Learned estimates of DFT results for materials that may not exist.

We ran ML-r2SCAN on monoclinic Bi₄MoO₁₂W (P2₁) and found that its average linear thermal expansion coefficient at 300 K is 11.5 10⁻⁶/K.
When the (010) surface of CaFeCoB6 (Imm2) is calculated with ML-RPBE, the RPBE adsorption energy of O is -1.39 eV.
When the hexagonal SrIn₂P₂(0001)/tetragonal Cu₂ZnSnSe₄(100) interface is calculated with ML-r2SCAN+rVV10 (remark: this method failed a lab check), the W_sep is 1.44 J m⁻².
When orthorhombic CaMgTe₂ (Amm2) is calculated with ML-r2SCAN+rVV10, the shear modulus of elasticity is 19.2 GPa.
We ran ML-r2SCAN+rVV10 with HSE06 band edges on 1L-BiOCl on an Au(111) electrode (remark: this method failed a lab check) and found that its n-SBH is 0.13 eV.
When a substitutional Tb impurity at the Ca site in rhombohedral B₂CaO₆Sn (R3̄) is calculated with ML-DD-RSH-CAM (remark: further charges may be stable; 4f levels left out), the (0/+) CTL above the VBM is 6.94 eV.
We ran ML-r2SCAN+rVV10 on the CuAlO₂(011̄2)–Sb(0001) interface (remark: this method failed a lab check) and found that its W_sep is 0.45 J m⁻².
When cubic C₂₇Ge₂₆Ti(001) surface (F4̄3m) is calculated with ML-r2SCAN, the valence band maximum below the vacuum level is 5.12 eV.